Surrogate-model predictions

Formula, Functional, Remark, Work of separation [J/m^2]
Al(110) [Fm-3m]/ZnPdF6(01-12) [R-3] interface, surrogate r²SCAN+rVV10, this method failed a lab check: work of separation, 4.84
Pd3S(001) [Cmcm]/TaNi3(010) [Pmmn] interface, surrogate r²SCAN+rVV10, -, 4.47
Ni3Ge(100) [Pm-3m]/InTaO4(110) [P2/c] interface, surrogate r²SCAN+rVV10, this method failed a lab check: work of separation, 1.96
SrS2(112) [I4/mcm]/LiF(100) [Fm-3m] interface, surrogate r²SCAN+rVV10, -, 0.47
Be(0001) deposited on MoB(112), surrogate r²SCAN+rVV10, "this method has passed no lab check, and failed one on pairs that react", 3.64
P6/mmm ScB2(11-20) on I4/mmm Ba2ZrS4(001), surrogate r²SCAN+rVV10, this method failed a lab check: work of separation, 1.33
TaB2(10-12) [P6/mmm]/Sb2Te3(0001) [R-3m] interface, surrogate r²SCAN+rVV10, this method failed a lab check: work of separation, 1.64
Li(110) [Im-3m]/Os(0001) [P6_3/mmc] interface, surrogate r²SCAN+rVV10, -, 2.87